These calculated values have been blurred a little, so none is exact

Task: estimate the approximate HSE06 hybrid DFT result for the vacancy-Ta pair (V_O–Ta_Hf) in hafnium zirconium oxide HfZrO4 (Pc) (an ordered alloy).
Answer: E_b for Fermi level at the host's own trapped hole's level (energy cost of separating the pair) 0.11 eV

Q: What does approximate HSE06 hybrid DFT give for P on In's site next to Sn on In's site in zinc-blende InP (F-43m)?
A: The E_b for P_In^2+ + Sn_In^1+ → (P_In–Sn_In)^3+ (energy cost of separating the pair) is -0.49 eV.

Q: What does approximate HSE06 hybrid DFT give for the Mg-B pair (Mg_Si–B_Si) in alpha-quartz O2Si (remark: the host may rearrange around Mg_Si(0))?
A: The E_b for B_Si^0 + Mg_Si^0 → (B_Si–Mg_Si)^0 (energy cost of separating the pair) is 2.71 eV.

Q: What does approximate HSE06 hybrid DFT give for the W-Ga pair (W_In–Ga_In) in bixbyite In2O3 (Ia-3)?
A: The E_b for Ga_In^0 + W_In^3+ → (Ga_In–W_In)^3+ (energy cost of separating the pair) is 0.07 eV.